Approximate values from a learned model (not calculations):

When a N_O center in monoclinic Bi6ZnO7(PO4)2 (C2) (in the growth that favours it most) is calculated with ML-r2SCAN with HSE06 band edges (remark: further charges may be stable), the defect formation energy E^f for a mid-gap Fermi level is 2.8 eV.
We ran ML-r²SCAN on orthorhombic Sr3Pd2Li3 (Cmcm) and found that its compression modulus is 26 GPa.
We ran ML-GGA-PBEsol on orthorhombic Co7SnGe4O12 (Cmc21) and found that its estimated band gap is 0.0 eV.
When the (114) surface of SrRuPdGe2 (I-4m2) is calculated with ML-RPBE, the energy of oxygen adsorption with the revised Perdew–Burke–Ernzerhof (RPBE) functional is -0.3 eV.
When O vacancy in MgBeSiO4 (Cmcm) is calculated with ML-HSE (remark: further charges may be stable), the (+/0) level relative to the valence band maximum is 3.3 eV.
We ran ML-r2SCAN+rVV10 with HSE06 band edges on the CoB(210) (Pnma)/MgO(100) (Fm-3m) interface, lattice match 2 (remark: this method failed a lab check) and found that its electron barrier height is 3.8 eV.
We ran ML-r²SCAN on the (11-26) surface of Hf3Co8Fe (R3m) and found that its γ_surf is 2.6 J/m².
When monolayer PbI2 on Sn(101) is calculated with ML-r2SCAN+rVV10 with HSE06 band edges (remark: this method failed a lab check), the electron barrier height is -0.1 eV.
When 1L Sb2Te3 supported on Pd(100) is calculated with ML-r2SCAN+rVV10, the unrelaxed separation energy per unit area is 2.4 J/m².
When the (100) surface plane of orthorhombic Zr2Ni3Si4 (Cmce) is calculated with ML-r²SCAN, the γ_surf is 2.1 J/m².
When amorphous B51H22N27 at 2.078 g/cm³ is calculated with ML-r2SCAN+rVV10 (remark: a learned potential made the glass), the formation energy E_f is -0.5 eV/atom.
When tetragonal BaAl2Se4 (I422) is calculated with ML-HSE, the estimated band gap is 3.9 eV.